ML-r2SCAN meta-GGA gives triclinic Na5Li5AlInF16 (P-1) (remark: without LO-TO splitting) an ω_max(Γ) of 625 cm⁻¹.
ML-r2SCAN meta-GGA gives cubic ErAgSr (F-43m) (remark: without LO-TO splitting) an ω_max(Γ) of 118 cm⁻¹.
ML-r2SCAN+rVV10 predicts that monoclinic Y6S11 (P2/c) (remark: without LO-TO splitting) has an ω_max(Γ) of 431 cm⁻¹.
ML-r2SCAN meta-GGA gives Sr2HoMgSb3O12 (P1) (remark: without LO-TO splitting) an ω_max(Γ) of 756 cm⁻¹.
ML-r2SCAN+rVV10 gives triclinic Bi7IrAs8S24 (P1) (remark: without LO-TO splitting) an ω_max(Γ) of 386 cm⁻¹.
ML-r2SCAN+rVV10 gives monoclinic cadmium iodate (P2_1) (remark: without LO-TO splitting) an ω_max(Γ) of 813 cm⁻¹.
ML-r2SCAN meta-GGA predicts that tetragonal KLiO (P4/nmm) (remark: without LO-TO splitting) has an ω_max(Γ) of 545 cm⁻¹.
ML-r2SCAN+rVV10 predicts that orthorhombic LiCuSnTe2 (Pnma) (remark: without LO-TO splitting) has an ω_max(Γ) of 313 cm⁻¹.
ML-r2SCAN+rVV10 predicts that C2H10CdCl4N2 (P21/c) (remark: without LO-TO splitting) has an ω_max(Γ) of 3430 cm⁻¹.
ML-r2SCAN meta-GGA gives orthorhombic Ba4AlZn2GeRu6Au6 (Cmcm) (remark: without LO-TO splitting) an ω_max(Γ) of 319 cm⁻¹.
ML-r2SCAN meta-GGA predicts that hexagonal Er3CuSiS7 (P6_3) (remark: without LO-TO splitting) has an ω_max(Γ) of 557 cm⁻¹.
ML-r2SCAN meta-GGA predicts that monoclinic Li4Cu3Ni3Te2O16 (C2) (remark: without LO-TO splitting) has an ω_max(Γ) of 703 cm⁻¹.
ML-r2SCAN+rVV10 gives orthorhombic Y2BiScS6 (Ibca) (remark: without LO-TO splitting) an ω_max(Γ) of 337 cm⁻¹.
ML-PBE0 predicts that monoclinic LiSrBO3 (P2_1/c) (remark: without LO-TO splitting) has an ω_max(Γ) of 1327 cm⁻¹.
ML-r2SCAN meta-GGA gives rhombohedral Ca3MgIrO6 (R-3c) (remark: without LO-TO splitting) an ω_max(Γ) of 679 cm⁻¹.
ML-r2SCAN meta-GGA gives SrGeP2 (I-42d) (remark: without LO-TO splitting) an ω_max(Γ) of 381 cm⁻¹.
ML-r2SCAN meta-GGA predicts that hexagonal Sn2S (P6_3/mmc) (remark: without LO-TO splitting) has an ω_max(Γ) of 231 cm⁻¹.
ML-r2SCANh predicts that rhombohedral (NO)(SO3F) (R3m) (remark: without LO-TO splitting) has an ω_max(Γ) of 1552 cm⁻¹.
ML-HSE06 hybrid DFT gives triclinic LaTlZn3Cu6Si3S14 (P-1) (remark: without LO-TO splitting) an ω_max(Γ) of 555 cm⁻¹.
ML-r2SCAN meta-GGA predicts that Li2Zn6Hg3Te10 (C2221) (remark: without LO-TO splitting) has an ω_max(Γ) of 326 cm⁻¹.
ML-r2SCAN+rVV10 gives monoclinic CaSbSe4 (C2/m) (remark: without LO-TO splitting) an ω_max(Γ) of 248 cm⁻¹.
ML-r2SCAN+U predicts that Sr4Ca3O9 (P321) (remark: without LO-TO splitting) has an ω_max(Γ) of 767 cm⁻¹.
ML-r2SCAN meta-GGA predicts that hexagonal InZr2 (P6_3/mmc) (remark: without LO-TO splitting) has an ω_max(Γ) of 194 cm⁻¹.
ML-r2SCAN meta-GGA gives CP2O7 (P63/m) (remark: without LO-TO splitting) an ω_max(Γ) of 1538 cm⁻¹.
ML-r2SCAN meta-GGA gives trigonal Cs3Ag2BiCl2F6 (P-3m1) (remark: without LO-TO splitting) an ω_max(Γ) of 412 cm⁻¹.
ML-r2SCAN meta-GGA predicts that orthorhombic Ca2Nb2Sn2O11 (Cmmm) (remark: without LO-TO splitting) has an ω_max(Γ) of 809 cm⁻¹.
ML-r2SCAN+U+rVV10 gives Ba2Sr2CuNiO6 (C2/m) (remark: without LO-TO splitting) an ω_max(Γ) of 614 cm⁻¹.
ML-r2SCAN meta-GGA gives LiPF6·3H2O (P63mc) (remark: without LO-TO splitting) an ω_max(Γ) of 3645 cm⁻¹.
ML-r2SCAN meta-GGA gives monoclinic Hg2O(SO4) (C2/m) (remark: without LO-TO splitting) an ω_max(Γ) of 1179 cm⁻¹.
ML-r2SCAN meta-GGA gives TaVSi2N6 (Pbcn) (remark: without LO-TO splitting) an ω_max(Γ) of 1092 cm⁻¹.
ML-r2SCAN+rVV10 predicts that tetragonal ZrNb2Tl6S2Br4Cl12 (I4mm) (remark: without LO-TO splitting) has an ω_max(Γ) of 483 cm⁻¹.
ML-r2SCAN meta-GGA predicts that orthorhombic Gd(SeO4)F (Pnma) (remark: without LO-TO splitting) has an ω_max(Γ) of 975 cm⁻¹.